Q: What does ML-r2SCAN with HSE06's shift give for SiYZrO<sub>x</sub> glass (Si:Y:Zr = 70:17:13) (remark: a learned potential made the glass; this method failed a lab check)?
A: The predicted band gap energy by the Tauc method is 6.0 eV.

Task: estimate the ML-r²SCAN result for BiCd2SbO6 (R3) (remark: without LO-TO splitting).
Answer: top zone-centre optical mode 649 cm^-1

Task: estimate the ML-r2SCAN+rVV10 result for amorphous Si51La43B6 oxide (remark: a learned potential made the glass).
Answer: mass density ρ<sub>m</sub> 4.4 g/cm3

Q: What does ML-r2SCAN with HSE06 band edges give for a niobium atom occupying a magnesium lattice site (NbMg) in K<sub>2</sub>MgH<sub>4</sub> (I4/mmm) (remark: further charges may be stable)?
A: The (1+/0) defect level above the top of the valence band is 2.9 eV.

Q: What does ML-r2SCAN+rVV10 with HSE06 band edges give for Os(0001) on SrO(001) (rock salt structure)?
A: The E<sub>c</sub> − E<sub>F</sub> at the interface is 2.8 eV.

Task: estimate the ML model of the study of a defect (r2SCAN, against HSE06's band edges, with one trapped carrier's self-interaction removed) result for interstitial hydrogen (H<sub>i</sub>) in Mg<sub>2</sub>Sc<sub>2</sub>O<sub>5</sub> (C2/m) (remark: further charges may be stable).
Answer: mid-gap defect formation energy in the most favourable chemical-potential limit 1.0 eV

Q: What does ML-r²SCAN give for MgTlGa<sub>3</sub>N<sub>4</sub> (Pmm2)?
A: The direction-averaged coefficient of linear thermal expansion (CLTE) at room temperature is 7 ppm/°C.

Q: What does ML-HSE06 give for LiRhSe2 (P-3m1)?
A: The predicted band gap E<sub>g</sub> is 1.3 eV.